MgZrAgSn [#47] by ML-r²SCAN -> formation energy -0.29 eV/atom
SnSe(100) (Pnma)/GaP(110) (F-43m) stack by ML-r2SCAN+rVV10 with HSE06 band edges -> valence offset (film less substrate) 0.31 eV
monolayer SnO on Au(110) by ML-r2SCAN+rVV10 with HSE06 band edges (remark: this method failed a lab check) -> electron barrier 1.60 eV
CsF(110) (Fm-3m)/InGaP2(100) (P-4m2) [zincblende (110)] stack by ML-r2SCAN+rVV10 with HSE06 band edges -> valence offset (film less substrate) -4.03 eV